Estimates for ideal, clean interfaces

Task: estimate the ML-predicted r²SCAN+rVV10 result for P-31m BaSb2O6(10-11) on P-43m Cu3NbS4(110).
Answer: W_sep 0.74 J m⁻²

Q: What does ML-predicted r²SCAN+rVV10 give for P63/mmc AlTi4N3(0001) on Pnma BaSi2O5(100) (remark: this method failed a lab check: work of separation)?
A: The W_sep is 0.34 J m⁻².

Task: estimate the ML-predicted r²SCAN+rVV10 result for cubic Nb3Ge(100)/cubic CaO(100) (remark: this method failed a lab check: work of separation).
Answer: W_sep 1.35 J m⁻²

Q: What does ML-predicted r²SCAN+rVV10 give for Im-3m Nb(110) on Pnma CsPbBr3(010) (remark: this method failed a lab check: work of separation)?
A: The W_sep is 1.64 J m⁻².

Task: estimate the ML-predicted r²SCAN+rVV10 result for tetragonal Cu2S(100)/orthorhombic InS(010).
Answer: W_sep 0.62 J m⁻²

Q: What does ML-predicted r²SCAN+rVV10 give for tetragonal CoSn2(110)/tetragonal KN3(112) (remark: this method failed a lab check: work of separation)?
A: The W_sep is 0.36 J m⁻².

Q: What does ML-predicted r²SCAN+rVV10 give for tetragonal AuI(001)/cubic Ca3BiN(100)?
A: The W_sep is 0.59 J m⁻².

Q: What does ML-predicted r²SCAN+rVV10 give for Imm2 Cu2GeTe3(101) on Pm-3m RuAl(111)?
A: The W_sep is 3.41 J m⁻².

Task: estimate the ML-predicted r²SCAN+rVV10 result for Cu3Au-type HfIr3(111)/hexagonal NbB2(11-20).
Answer: W_sep 4.72 J m⁻²

Q: What does ML-predicted r²SCAN+rVV10 give for cubic Ir(110)/orthorhombic V6Si5(010)?
A: The W_sep is 5.55 J m⁻².

Task: estimate the ML-predicted r²SCAN+rVV10 result for cubic TiC(100)/tetragonal Sr2TiO4(001) (remark: this method failed a lab check: work of separation).
Answer: W_sep 0.77 J m⁻²

Task: estimate the ML-predicted r²SCAN+rVV10 result for face-centered cubic Rh(100)/foordite SnNb2O6(001) (remark: this method failed a lab check: work of separation).
Answer: W_sep 1.6 J m⁻²

Task: estimate the ML-predicted r²SCAN+rVV10 result for monoclinic TaSb2(001)/tetragonal LuVO4(110) (remark: this method failed a lab check: work of separation).
Answer: W_sep 1.65 J m⁻²

Task: estimate the ML-predicted r²SCAN+rVV10 result for cubic GaN(110)/rhombohedral Bi4Te3(10-14).
Answer: W_sep 1.15 J m⁻²

Q: What does ML-predicted r²SCAN+rVV10 give for CdI2-type PdTe2(0001)/orthorhombic Y3Ge4(001)?
A: The W_sep is 1.39 J m⁻².

Task: estimate the ML-predicted r²SCAN+rVV10 result for tetragonal TiAl3(112)/cubic BaF2(111) (remark: this method failed a lab check: work of separation).
Answer: W_sep 0.69 J m⁻²

Q: What does ML-predicted r²SCAN+rVV10 give for I4/mmm Ba2ZnN2(101) on P-3m1 CaMg2Bi2(0001)?
A: The W_sep is 1.1 J m⁻².

Task: estimate the ML-predicted r²SCAN+rVV10 result for tetragonal AcOBr(001)/rhombohedral LaAlO3(01-12).
Answer: W_sep 0.25 J m⁻²

Q: What does ML-predicted r²SCAN+rVV10 give for Pnma Ca2Ge(001) on Fm-3m RbF(100)?
A: The W_sep is 0.61 J m⁻².

Task: estimate the ML-predicted r²SCAN+rVV10 result for Mn5Si3-type Ti5Si3(10-10)/tetragonal CoPt(100).
Answer: W_sep 5.2 J m⁻²

Task: estimate the ML-predicted r²SCAN+rVV10 result for delafossite PtCoO2(0001)/stannite-type Cu2CdGeTe4(110) (remark: this method failed a lab check: work of separation).
Answer: W_sep 3.23 J m⁻²

Q: What does ML-predicted r²SCAN+rVV10 give for orthorhombic Cu3Sn(100)/MgCu2-type NdPt2(111)?
A: The W_sep is 2.76 J m⁻².

Task: estimate the ML-predicted r²SCAN+rVV10 result for a Tl(0001) coating on Ta-ended Ta2B(001) (CuAl2 type) (remark: this method has passed no lab check, and failed one on pairs that react).
Answer: W_sep 2.09 J m⁻²

Q: What does ML-predicted r²SCAN+rVV10 give for hexagonal Ho(0001)/B2 NdZn(110)?
A: The W_sep is 2.42 J m⁻².

Q: What does ML-predicted r²SCAN+rVV10 give for Pm-3n W(110) on I4/mcm Mo5Ge3(110)?
A: The W_sep is 5.25 J m⁻².

Q: What does ML-predicted r²SCAN+rVV10 give for tetragonal ThOSe(001)/cubic GaP(100)?
A: The W_sep is 0.67 J m⁻².

Q: What does ML-predicted r²SCAN+rVV10 give for cubic SrF2(110)/hexagonal InGaO3(0001)?
A: The W_sep is 1.1 J m⁻².

Q: What does ML-predicted r²SCAN+rVV10 give for orthorhombic HfSi(210)/hexagonal Nb5N6(10-10)?
A: The W_sep is 3.32 J m⁻².

Q: What does ML-predicted r²SCAN+rVV10 give for tetragonal CoPt(001)/hexagonal Pm(0001)?
A: The W_sep is 4.35 J m⁻².

Q: What does ML-predicted r²SCAN+rVV10 give for orthorhombic CsPbBr3(010)/tetragonal Bi2O2Se(103)?
A: The W_sep is 0.52 J m⁻².

Task: estimate the ML-predicted r²SCAN+rVV10 result for cubic TiN(100)/cubic MgPd(100).
Answer: W_sep 1.93 J m⁻²

Task: estimate the ML-predicted r²SCAN+rVV10 result for P4/mmm CuAu(101) on Cmcm TiSi2(010).
Answer: W_sep 2.86 J m⁻²